Surrogate-model predictions

crystal & functional & remark & ideal work of separation [J/m2] \\
\hline
Hf3AlN (010) on top of V2AlC (0001) & ML-r2SCAN+rVV10 & - & 4.36 \\
ScPt (110) on top of NiF2 (100) & ML-r2SCAN+rVV10 & this method failed a lab check: work of separation & 1.13 \\
I4/mmm In(001) on P63/mmc BN(0001) & ML-r2SCAN+rVV10 & this method failed a lab check: work of separation & 0.34 \\
Cmcm YSi(111) on R-3m PdCoO2(0001) & ML-r2SCAN+rVV10 & - & 4.34 \\
LaPd3 (111) on top of SrAg5 (0001) & ML-r2SCAN+rVV10 & - & 2.19 \\
BiO2 (11-1) on top of TbN (100) & ML-r2SCAN+rVV10 & - & 2.17 \\
MoP2 (010) on top of Pb (111) & ML-r2SCAN+rVV10 & - & 1.14 \\
Mo (110) on top of RuTe2 (110) & ML-r2SCAN+rVV10 & this method failed a lab check: work of separation & 3.07 \\
Fdd2 Y3Ge5(010) on Fm-3m NiSi2(110) & ML-r2SCAN+rVV10 & - & 1.68 \\
R-3m Ba3As2O8(01-12) on Immm RbO(011) & ML-r2SCAN+rVV10 & - & 0.6 \\
Fe(110) on LaInO3(001) (orthorhombic perovskite structure) & ML-r2SCAN+rVV10 & this method failed a lab check: a work of adhesion's change between two substrates & 2.15 \\
Li (100) on top of MoB (001) & ML-r2SCAN+rVV10 & - & 2.31 \\
Bi2Te3 (0001) on top of SrSe (100) & ML-r2SCAN+rVV10 & - & 0.3 \\
Ag3Sn (100) on top of Ag (111) & ML-r2SCAN+rVV10 & - & 2.01 \\
TaSb2 (20-1) on top of FeNi (101) & ML-r2SCAN+rVV10 & - & 2.52 \\
B13C2 (01-12) on top of Ti3Al (0001) & ML-r2SCAN+rVV10 & - & 5.37 \\
LaGa2 (0001) on top of α-W (100) & ML-r2SCAN+rVV10 & - & 3.98 \\
HfTe2 (0001) on top of Ba2ZnSb2 (110) & ML-r2SCAN+rVV10 & this method failed a lab check: work of separation & 0.45 \\
P-6m2 WC(10-11) on Pm-3m NbRh3(110) & ML-r2SCAN+rVV10 & - & 4.99 \\
CuAu3 (110) on top of MoO3 (100) & ML-r2SCAN+rVV10 & this method failed a lab check: work of separation & 0.86 \\
P63/mmc Nb2GaC(0001) on R-3c TeO3(0001) & ML-r2SCAN+rVV10 & this method failed a lab check: work of separation & 7.02 \\
Ta2O5 (111) with a V (110) overlayer & ML-r2SCAN+rVV10 & this method failed a lab check: a work of adhesion's change between two substrates & 2.74 \\
PtSi (100) on top of ErSb (100) & ML-r2SCAN+rVV10 & - & 1.67 \\
Pnma NiGe(001) on I-42m Cu2HgGeS4(001) & ML-r2SCAN+rVV10 & this method failed a lab check: work of separation & 1.03 \\
P-6m2 MoP(0001) on R-3c IrF3(0001) & ML-r2SCAN+rVV10 & this method failed a lab check: work of separation & 4.09 \\
YGe (111) on top of CaF2 (111) & ML-r2SCAN+rVV10 & this method failed a lab check: work of separation & 0.72 \\
MoSi2 (101) with a Ni (111) overlayer & ML-r2SCAN+rVV10 & this method has passed no lab check, and failed one on pairs that react & 4.47 \\
MoO3 (100) on top of NaErS2 (10-11) & ML-r2SCAN+rVV10 & - & 0.59 \\
hexagonal CdSe (10-10) on top of cubic CdS (111)A & ML-r2SCAN+rVV10 & - & 0.67 \\
Xe (110) on top of SnF3 (110) & ML-r2SCAN+rVV10 & - & 0.2 \\
Li3PO4 (010) with a CuPd (110) overlayer & ML-r2SCAN+rVV10 & this method failed a lab check: a work of adhesion's change between two substrates & 0.8 \\
Mo (110) on top of RbAgO (101) & ML-r2SCAN+rVV10 & this method failed a lab check: work of separation & 0.49 \\